## Sr6PdAg (No. 163)
ML-DFT-r2SCAN results
formation energy from the elements: -0.2 eV atom⁻¹

## ZnNbO3F (No. 12)
ML-DFT-HSE06 results
electronic part of the relative permittivity (ε_el): 3.5

## amorphous B52Ti37Al11 oxide
ML-r2SCAN+rVV10 results
remark: a learned potential made the glass
E: 71 GPa

## Ca12Se7S4O (No. 71)
ML-DFT-r2SCAN results
conduction-band effective mass: 0.5 m₀

## BaYCuSe3 (No. 63), Va_Cu defect, in the growth that favours it most
ML-r2SCAN+rVV10 with HSE06 band edges results
remark: further charges may be stable
ΔH_f (E_F = E_VBM + E_g/2): -0.1 eV

## film of Pd (111) on K-terminated KMgF3 (001)
ML-r2SCAN+rVV10 results
remark: this method failed a lab check
work of separation: 0.4 J m⁻²

## RbGdW2O8 (No. 15)
ML-r2SCAN and HSE06 results
electronic part of the relative permittivity (ε_el): 3.9

## Th8Sc23NiO48 (No. 3)
ML-DFT-HSE06 results
estimated band gap E_g: 1.2 eV

## PbSO3 (P21/m)
ML-DFT-r2SCAN results
electronic part of the relative permittivity (ε_el): 4.2

## KNaHfF6 (No. 147), at 300 K
ML-DFT-r2SCAN results
κ_L (isotopically pure): 1.1 W/m·K

## LaFeZn4 (No. 51)
ML-DFT-r2SCAN results
modulus of rigidity: 32 GPa

## SrThZrO5 (No. 1)
ML-DFT-r2SCAN results
bulk elastic modulus: 138 GPa